compound; space group; system; functional; result
Sc₄Te₂SeS₄; C2/m; -; ML-r2SCAN and r2SCAN+rVV10; clamped-ion polarisability 42.9 Å³ per formula unit
BaAs; P-62m; -; ML-r2SCAN+rVV10; hydrostatic pressure coefficient of the energy gap 2 meV/GPa
Ac₂Mg₃Mn₂Al₄; Fmm2; -; ML-r²SCAN; Im ε_inter at ħω = 2 eV 23.1
Sr₂SiS₄; Pnma; (012) facet; ML-r²SCAN; half the trace of the surface stress tensor (tensile positive) 0.20 N/m
La3Th4Mg2AsO17; P-1; -; ML-r2SCAN + SOC; linear spin-splitting coefficient of the conduction band 0.0000 eV Å
Gd4Ni2O; I4/mmm; -; ML-r²SCAN; Poisson's ratio 0.336
Ti₄TaGeN₂; P6̄m2; -; ML-r²SCAN; Im ε_inter at ħω = 3 eV 13.9
SrAlPO; P3̄m1; at 300 K; ML-r²SCAN; phonon thermal diffusivity Dph 5.9 mm²/s